LiGdP2S6 (P-1), (01-2) face; ML-r2SCAN meta-GGA; VBM depth below vacuum 6.45 eV